{"formula": "YSb3O6", "sg": "R32", "xc": "ML-HSE06", "predicted E_gap [eV]": 3.56}
{"formula": "Zr3BS3", "sg": "P2_1/m", "case": "(10-1) slab", "xc": "ML-RPBE", "N adsorption energy (RPBE) [eV]": -0.47}
{"formula": "TaNb4C5", "sg": "Immm", "case": "(110) surface", "xc": "ML-RPBE", "C adsorption energy (RPBE) [eV]": 2.86}
{"formula": "CrRh2Cu", "sg": "Pmmm", "xc": "ML-r²SCAN", "predicted E_gap [eV]": 0.00}